Learned estimates of DFT results for real and hypothetical materials (not calculations)

Task: estimate the ML-r2SCAN meta-GGA result for trigonal Y$_{6}$Al$_{2}$Mo$_{3}$WN$_{7}$ in P-3m1.
Answer: estimated electronic band gap 0.00 eV

Task: estimate the ML-r²SCAN+rVV10 with HSE06 band edges result for the NiSi$_{2}$(110)/MoSi$_{2}$N$_{4}$ monolayer junction (remark: this method failed a lab check).
Answer: n-type SBH 0.93 eV